Surrogate-model predictions

| Formula | Theory | Remark | Separation work [J/m^2] |
|---|---|---|---|
| P63mc PbI2(0001) on R-3m MgAl2Se4(0001) | ML-predicted r2SCAN+rVV10 | - | 0.17 |
| Fm-3m YSb(100) on a P42/mnm CoF2(100) substrate | ML-predicted r2SCAN+rVV10 | this method failed a lab check: work of separation | 1.19 |